PbHfO$_3$/AgNbO$_3$ on LaInO$_3$(001) by an ML model of a dielectric-dependent hybrid+SOC (remark: this method failed a lab check) → electron barrier from the first layer into the second -1.3 eV
cubic CuCr$_4$GeS$_8$ (space group F$\bar{4}$3m) by ML-DFT-r2SCAN → phonon-limited resistivity at 300 K 105 μΩ cm
orthorhombic Pt$_3$B (space group P222$_1$) by ML-DFT (LDA) → predicted band gap 0.0 eV
Ag3TeSe2 (space group Imm2) by ML-r2SCAN+rVV10 → formation energy 0.0 eV per atom
orthorhombic La$_4$Ag$_5$S$_{13}$ (space group Pbam) by ML-DFT-r2SCAN → predicted band gap 0.0 eV
monoclinic MgNiSi$_2$O$_6$ (space group C2/c) by ML-r2SCAN+U and HSE06 → electronic permittivity 2.9
tetragonal ScMgAg$_2$ (space group P4/mmm) by ML-DFT-r2SCAN → plasma frequency 5.7 eV
tetragonal RuNi (space group P4/mmm), (Ru_Ni + Ni_Ru) defect complex, charge: 0 by ML-DFT-r2SCAN → energy to exchange two nearby atoms 0.2 eV
monoclinic Pt$_2$Y$_2$O$_7$ (space group C2/c) by ML-TASK → predicted band gap 1.9 eV
monoclinic BaPt$_4$P$_6$ (space group C2/c) by ML-DFT-r2SCAN → electron effective mass 0.3 electron masses
BaMg$_2$As$_2$(0001) (P$\bar{3}$m1) contacted by Zr(0001) (P6$_3$/mmc) by ML-r2SCAN+rVV10 with HSE06 band edges (remark: this method failed a lab check) → electron barrier 0.2 eV
ZrSiTe/single-layer MoSSe (Se side down) junction by ML-r2SCAN+rVV10 → unrelaxed work of separation 0.3 J/m²
trigonal HoTi$_2$Cr$_3$Si$_2$B$_6$ (space group P3m1) by ML-DFT-r2SCAN (remark: 4f levels left out) → predicted band gap 0.0 eV
monoclinic Ag$_2$CdSnS$_4$ (space group Pc), actinium-on-cadmium substitution (Ac$_{\mathrm{Cd}}$), growth conditions giving the lowest defect formation energy by ML-r2SCAN+rVV10 with HSE06 band edges (remark: further charges may be stable) → formation energy with Fermi level in mid gap 1.1 eV
cubic yttrium monophosphide (space group Fm$\bar{3}$m), neutral vacancy on the yttrium sublattice (V$_{\mathrm{Y}}$), yttrium chemical potential at its upper limit by ML-DFT-r2SCAN → formation energy 7.6 eV
tetragonal bismuth niobate (space group I4$_1$/a) by ML-G0W0 with spin-orbit coupling → predicted band gap 4.0 eV
monoclinic Nb$_5$N$_4$ (space group Cm) by ML-DFT-r2SCAN → shear modulus 152 GPa
orthorhombic Nb$_4$Ni$_2$Pt$_3$ (space group Imm2), neutral vacancy on the nickel sublattice (V$_{\mathrm{Ni}}$), nickel chemical potential at its upper limit by ML-DFT-r2SCAN → formation energy 1.9 eV
GaAl7N8 (space group Cm), La on Al's site by ML-DFT-HSE06 (remark: further charges may be stable) → transition level above valence band (0/-1) 5.1 eV
hexagonal Ba$_3$Cu$_2$Zn$_4$ (space group P$\bar{6}$m2) by ML-DFT-r2SCAN → shear modulus 11 GPa
triclinic In$_4$Ga$_3$SbS$_9$ (space group P$\bar{1}$) by ML-r2SCAN+rVV10, averaged at 300 K → mean hole mass 1.3 mₑ
tetragonal AgZn$_2$GaSe$_4$ (space group I$\bar{4}$2m) by ML-GW (G₀W₀@r2SCAN) → predicted band gap 2.0 eV
La2CoNi2 (space group C2/m) by ML-DFT-r2SCAN → bulk modulus 65 GPa
triclinic ZnGe$_4$Bi$_2$Te$_6$Se$_2$ (space group P$\bar{1}$) by ML-DFT-r2SCAN → electronic permittivity by r2SCAN 21